* melt-quenched amorphous Ta0.51Si0.35Y0.14O2.025N0.107: an ML model of a learned potential density 5.33 g/cm³
* calcium metaniobate in C2/m, calcium interstitial (Ca_i): ML-HSE06 hybrid DFT (remark: further charges may be stable) transition level above valence band (0/-1) 4.79 eV
* MnAs10H17C7N3 in Cm: ML-r2SCAN+rVV10 mean electron effective mass 1.09 electron masses
* Mg(0001)/FeGa3(001): ML-r2SCAN+rVV10 with HSE06 band edges (remark: this method failed a lab check) electron barrier 0.43 eV
* calcium sulfate(10-11) slab in P3_121: ML-r2SCAN meta-GGA ionization potential 7.19 eV
* Sr6ZrTe8 in Pm: ML-r2SCAN meta-GGA hole mass 0.66 m_e
* TaON(100)/Tm2O3(110) interface: ML-r2SCAN+rVV10 with HSE06 band edges (remark: 4f levels left out) valence offset (film less substrate) 0.25 eV
* Al2Zn6Cr3FeAg3Rh(001) slab in P-1: ML-r2SCAN meta-GGA surface energy 1.15 J/m²
* Ca6Y9Sn12Ir5W in P4/nbm: ML-r2SCAN meta-GGA plasma frequency 2.05 eV
* rubidium tellurate in P4_122: ML-r2SCAN meta-GGA mean lattice thermal conductivity with one isotope of each element at 300 K by the Boltzmann equation in r2SCAN 0.88 W/(m K)
* lanthanum indate in Pnma, nickel dopant on an indium site (Ni_In): ML-r2SCAN with HSE06 band edges (remark: further charges may be stable) transition level above valence band (0/-1) 1.68 eV
* Fe2Cr(VO4)3 in R-3c: ML-r2SCAN+U mean electron effective mass 9.7 electron masses
* PtSi(100)/Si2CN4(100): ML-r2SCAN+rVV10 with HSE06 band edges (remark: this method failed a lab check) electron barrier 3.39 eV
* MgCl2(0001)/KLaTe2(10-14): ML-r2SCAN+rVV10 (remark: this method failed a lab check) work of separation 0.18 J/m²
* Cr(110)/AlN(11-20): ML-r2SCAN+rVV10 with HSE06 band edges (remark: this method failed a lab check) electron barrier 2.43 eV
* melt-quenched amorphous 47.5Ta2O5-19.2P2O5-33.3GeO2 (mol%): ML-r2SCAN+rVV10 (remark: a learned potential made the glass) Young's modulus 74 GPa
* amorphous Sn60Al15Hf14Zn11 oxide: ML-r2SCAN meta-GGA (remark: a learned potential made the glass) static dielectric constant 14.5
* Be3MnO4 in Pmn2_1: ML-HSE06 hybrid DFT predicted band gap 5.00 eV
* crystalline ScRu on amorphous HfO2 with 7 O/nm² between them: ML-r2SCAN meta-GGA (remark: a learned potential made the glass; this method failed a lab check) effective work function 3.82 eV
* a-Co49Ti20Al31: ML-r2SCAN meta-GGA (remark: a learned potential made the glass) density 6.03 g/cm³
* bilayer CaMgP2Se6: ML-r2SCAN+rVV10 (remark: this method failed a lab check) work of separation 0.222 J/m²
* Li6TeS2 in I4/mmm, Li on S's site: ML-DD-RSH-CAM (remark: further charges may be stable) transition level above valence band (0/-1) 3.47 eV
* CaZn4Sn2O10(11-1) slab in P1: ML-r2SCAN meta-GGA ionization potential 5.79 eV
* InGaAs (In content 87.5%)/Ge heterojunction, pseudomorphic on In0.375Al0.625As(001): ML-HSE06 + spin-orbit coupling (remark: this method failed a lab check) hole barrier from the first layer into the second -0.43 eV
* PbSe(111)/BaTiF6(10-10): ML-r2SCAN+rVV10 (remark: this method failed a lab check) work of separation 0.19 J/m²
* Li2CaThS4(100) slab in P2/m, from the bulk band edges: ML-r2SCAN meta-GGA ionization potential 5.63 eV
* amorphous Si47Al43La10 oxynitride with 37% N: ML-r2SCAN meta-GGA (remark: a learned potential made the glass) formation energy -2.35 eV/atom
* melt-quenched amorphous Ge9Te3S74Se14: ML-HSE06 hybrid DFT (remark: a learned potential made the glass) predicted gap without tail states 2.84 eV
* Y4NiAs4O17 in P2/c: ML-DD-r2SCANH with spin-orbit coupling predicted band gap 6.56 eV
* Rh in Fm-3m, dilute Si solute: ML-r2SCAN meta-GGA heat of solution from its element -1.57 eV
* ordered AgInSe1.5S0.5 in C2, hydrogen dopant on a sulfur site (H_S), under the most favorable growth conditions for the defect: ML-r2SCAN+rVV10 with HSE06 band edges (remark: further charges may be stable) formation energy with Fermi level in mid gap 1.32 eV
* SrMgSe2(0001) slab in R-3m: ML-r2SCAN+rVV10 ionization potential 5.55 eV